Estimates for ideal, clean interfaces

Crystal	Functional	Remark	Work of separation [J m-2]
Mg(10-10) [P63/mmc]/YSi2(10-11) [P6/mmm] interface	ML-r2SCAN+rVV10	-	1.46
P63/mmc Zr(0001) on P63/mmc Ru(10-10)	ML-r2SCAN+rVV10	-	5.7
BaCeO3(010) [Pnma]/GaSb(110) [F-43m] interface	ML-r2SCAN+rVV10	-	0.64
R-3m RbLuO2(10-14) on P-3m1 La2O3(0001)	ML-r2SCAN+rVV10	-	0.97
Pm-3m NiAl(110) on I41md NbAs(103)	ML-r2SCAN+rVV10	-	2.08
TiN(001) on PbWO4(101) (scheelite structure)	ML-r2SCAN+rVV10	this method failed a lab check: a work of adhesion's change between two substrates	0.96
Hf(0001) [P63/mmc]/InSe(0001) [R3m] interface	ML-r2SCAN+rVV10	this method failed a lab check: work of separation	1.79
NbAu2(11-20) [P6/mmm]/Cu3Al(021) [Pmmn] interface	ML-r2SCAN+rVV10	-	3.36